Calculated results with some random noise added

approximate HSE06 predicts that diffusing Au interstitials carrying total charge +3 in ZrO2 (monoclinic) has a migration barrier (within the (1 0 0) plane) of 2.91 eV. approximate HSE06 gives interstitially diffusing Ti with charge +4 in In2O3 (Ia-3) (bixbyite) (remark: In r2SCAN a form with the displaced host atom further from the guest, or the host further rearranged, lies up to 0.2 eV below the lowest compact form) a migration barrier (in all three dimensions) of 0.82 eV. approximate HSE06 predicts that a complex of carbon on the silicon site and titanium in place of one silicon atom in beta-Si3N4 has a pair binding energy (C_Si(+1) + Ti_Si(0) → C_Si–Ti_Si(+1)) of 0.51 eV. approximate HSE06 predicts that Mg in place of one Hf atom beside a Ga_Hf substitution in HfZrO4 (Pc) (an ordered alloy) (remark: the host may rearrange around Ga_Hf–Mg_Hf(0); the host may rearrange around Ga_Hf–Mg_Hf(-1)) has a 0/-1 level relative to the VBM of 1.1 eV. approximate HSE06 predicts that one Sc atom in place of a host Ga atom as a nearest neighbour of F substituting for N in wurtzite GaN has a stabilization energy of the pair in F_N(+2) + Sc_Ga(0) → F_N–Sc_Ga(+2) of -0.16 eV. approximate HSE06 predicts that a nearest-neighbor pair of a vacancy on the Mg site and a Ti_Mg substitution in rock-salt MgO has a (-1/-2) level measured from the valence band maximum of 5.77 eV. approximate HSE06 predicts that a single F interstitial next to In occupying one Hf site in monoclinic HfO2 (P21/c) (remark: In_Hf–F_i(0) can rearrange into a lower defect; the host may rearrange around In_Hf–F_i(0); In_Hf–F_i can rearrange into a lower defect) has a ε(0/-2) above the valence band maximum of 1.71 eV. approximate HSE06 predicts that a nearest-neighbor pair of indium substituting for zinc and a chlorine atom occupying an oxygen site in B4 ZnO has a binding energy (attraction positive) for Cl_O(+1) + In_Zn(+1) → Cl_O–In_Zn(+2) of -0.65 eV. approximate HSE06 predicts that the Be_Al-Be_Al complex in zinc-blende AlAs has an energy lowering upon pairing, Be_Al(-1) + Be_Al(-1) + h⁺ → Be_Al–Be_Al(-1) of 0.17 eV. approximate HSE06 predicts that a nearest-neighbor pair of Sc in place of one Si atom and an Al atom occupying a Si site in 4H-SiC has a location of ε(0/-1) above the valence band edge of 0.48 eV. approximate r2SCAN predicts that F interstitial carrying total charge +1 in zircon, ZrSiO4 (remark: At the highest saddle the closed shell isn't the lowest electronic state) has an activation energy for migration (along [0 1 0]) of 1.88 eV. approximate HSE06 gives F replacing an O atom paired with substitutional Ti on the Al sublattice in corundum (Al2O3) a binding energy of the pair in charge state 0 of 0.62 eV. approximate HSE06 predicts that P on Si's site next to interstitial F in α-quartz SiO2 (remark: the host may rearrange around P_Si–F_i(-2); F_i can rearrange into a lower defect) has an association energy for P_Si(-1) + F_i(-1) → P_Si–F_i(-2) of 0.32 eV. approximate HSE06 gives a complex of Al in place of one Ga atom and a S atom occupying an O site in β-Ga2O3 a binding energy with pair and constituents neutral of -0.33 eV. approximate r²SCAN gives vanadium migration by the interstitial mechanism in GaAs (F-43m) (zinc-blende, charge +2, unpaired electrons: 3) a barrier to long-range migration in three dimensions of 1.66 eV. approximate HSE06 predicts that Al replacing a Ti atom next to Y in place of one Ti atom in anatase TiO2 (I41/amd) (remark: the host may rearrange around Al_Ti–Y_Ti(+1); a lower state of Al_Ti–Y_Ti(+1) may be missing) has a charge transition level (+1/0) below the conduction band minimum of 3.16 eV. approximate HSE06 gives N in place of one Ge atom in germanium a E_C − ε(0/-1) of 0.36 eV. approximate r2SCAN gives Ca_In–V_In pair, q = -4 in InP (zinc-blende) (remark: The guest and the vacancy have formal charges of one sign, so they may repel, and be kept together only by the definition) a long-range migration barrier (in all three dimensions) of 1.66 eV. approximate HSE06 gives a single H interstitial as a nearest neighbour of substitutional P on the Si site in SiGe, ordered as zinc blende (the real alloy is random) (remark: P_Si(+1) can rearrange into a lower defect) a complex binding energy with E_F at the conduction band's bottom of 0.07 eV. approximate r2SCAN predicts that the -2 state of Si_Ga bound to a nearest-neighbour Ga vacancy in GaP (zinc-blende) has a hopping barrier for long-range diffusion (in all three dimensions) of 2.46 eV. approximate HSE06 gives Zn replacing a Ga atom paired with an As vacancy in CuAu-I ordered InGaAs2 (P-4m2) (an ordered alloy) a binding energy associated with Zn_Ga(-1) + v_As(+1) + 2 h⁺ → Zn_Ga–v_As(+2) of 0.29 eV. approximate HSE06 predicts that a complex of a missing Cu atom and the Cu vacancy in Cu2O (Pn-3m) has a fixed-charge binding energy (q = -2) of -0.35 eV. approximate HSE06 predicts that the nearest-neighbour configuration of an extra H atom between lattice sites and the Al vacancy in wurtzite AlN has a thermodynamic -1/-2 level above the valence band of 1.83 eV. approximate r2SCAN predicts that C migration by the interstitial mechanism in CdTe (F-43m) (zinc-blende, charge 0, unpaired electrons: 2) (remark: If the spin changes on the way, to 0 unpaired electrons, the barrier in r2SCAN could be as low as 0.78 eV; If the spin changes on the way, to 0 unpaired electrons, the barrier in HSE06 could be as low as 0.80 eV) has a diffusion barrier (in all three dimensions) of 1 eV.